Surrogate-model predictions

When a nearest-neighbor pair of indium replacing an aluminum atom and beryllium in place of one aluminum atom in α-Al2O3 is calculated with ML-estimated HSE06, the fixed-charge binding energy for Be_Al(-1) + In_Al(-2) → Be_Al–In_Al(-3) is -0.38 eV.
We ran ML-estimated HSE06 on a nearest-neighbor pair of a H interstitial and P on the O site in monoclinic HfO2 and found that its binding energy with the Fermi level at mid-gap is 1.1 eV.